Neural-network predictions for materials that may not exist (not calculations)

Q: What does ML-DFT (r2SCAN) give for orthorhombic Ba2GeRu in #38?
A: The ΔHf is -0.28 eV per atom.

Task: estimate the ML-r²SCAN+rVV10 result for Sc2Te2S in Cmc21.
Answer: ΔHf -1.62 eV per atom

Q: What does ML-r²SCAN+rVV10 give for monoclinic F3GeK in #11?
A: The ΔHf is -2.65 eV per atom.

Task: estimate the ML-r²SCAN+rVV10 result for orthorhombic AsLiSe3 in #19.
Answer: ΔHf -0.46 eV per atom

Task: estimate the ML-r²SCAN+rVV10 result for tetragonal BaGe8NaSr3V8 in #107.
Answer: ΔHf -0.46 eV per atom

Task: estimate the ML-r²SCAN+rVV10 result for tetragonal In5LiS8 in #111.
Answer: ΔHf -0.84 eV per atom

Task: estimate the ML-DFT (r2SCAN) result for Mg8Co9Cu3Ge8 in P21.
Answer: ΔHf -0.15 eV per atom

Task: estimate the ML-DFT (r2SCAN) result for hexagonal Ba3O9PtSn2 in #194.
Answer: ΔHf -2.18 eV per atom

Q: What does ML-r²SCAN+rVV10 give for orthorhombic Ni2O4Pt in #74?
A: The ΔHf is -1.00 eV per atom.

Task: estimate the ML-DFT (r2SCAN) result for Sr6Fe2Cu10PtAu3 in P3m1.
Answer: ΔHf -0.21 eV per atom

Q: What does ML-DFT (r2SCAN) give for rhombohedral B2N4ScY in #166?
A: The ΔHf is -1.55 eV per atom.

Q: What does ML-r²SCAN+rVV10 give for rhombohedral Ca2Ge2LaZn2 in #166?
A: The ΔHf is -0.62 eV per atom.

Task: estimate the ML-DFT (r2SCAN) result for trigonal Ba2GeO3 in #147.
Answer: ΔHf -2.47 eV per atom

Q: What does ML-r²SCAN+D4 give for Ti5Pt in Cmmm?
A: The ΔHf is -0.36 eV per atom.

Task: estimate the ML-DFT (r2SCAN) result for orthorhombic La2N9ScZn9 in #19.
Answer: ΔHf -0.56 eV per atom

Task: estimate the ML-DFT (r2SCAN) result for monoclinic Al3Ta5 in #12.
Answer: ΔHf -0.24 eV per atom